Estimates from a network trained on simulations for materials that may not exist (not calculations):

With ML-r²SCAN+rVV10, we obtain for Ba3SP2 (space group P-62m, No. 189) an isotopically pure average lattice thermal conductivity at room temperature (r2SCAN, BTE) of 2.64 W/m·K.

Calculations on monolayer WSi2N4 on Ru(10-11) with ML-r²SCAN+rVV10 with HSE06 band edges (remark: this method failed a lab check) yield a ΦBn of 0.61 eV.

With ML-r²SCAN+rVV10, we obtain for the Ti(0001)–ZrNCl monolayer interface an unrelaxed work of adhesion of 1.57 J m-2.

Calculations on the Zn0.9375Mg0.0625Se–GaAs heterointerface, (110) orientation, at the in-plane lattice constant of Ge with ML-HSE06 + SOC (remark: this method failed a lab check) yield a valence band offset ΔEv (positive if lower in GaAs) of -1.01 eV.

Calculations on the interface between RuAl(110) and ScPO4(100) with ML-r²SCAN+rVV10 (remark: this method failed a lab check) yield an ideal work of separation (W_sep) of 0.77 J m-2.

With ML-HSE06 + SOC, we obtain for the In0.1875Al0.8125P–Zn0.5Cd0.5Se heterointerface, (001) orientation, at the in-plane lattice constant of AlP (remark: this method failed a lab check) a valence band offset ΔEv (positive if lower in Zn0.5Cd0.5Se) of -0.21 eV.

Calculations on a (1 1 1)-oriented Li2Ir2O7 surface (space group Fd-3m, No. 227) with ML-RPBE yield a DFT-RPBE OH adsorption energy of 0.73 eV.

With ML-r²SCAN, we obtain for TaPd9In2 (space group P4/mmm, No. 123) a formation energy per atom of -0.53 eV per atom.

With ML-r²SCAN, we obtain for manganese in gold at 600 K a grain boundary segregation free energy of -0.05 eV.

With ML-G0W0 with spin-orbit coupling, we obtain for Ba3Ga3Ge2SbO14 (space group P321, No. 150) a predicted energy gap of 5.58 eV.

With ML-r²SCAN+rVV10, we obtain for a (10-12)-oriented ThOCl2 surface (space group P63/mmc, No. 194) an E_vac − E_VBM of 7.45 eV.

Calculations on PtZnSn (space group P4/nbm, No. 125) with ML-r²SCAN yield a B0 of 119 GPa.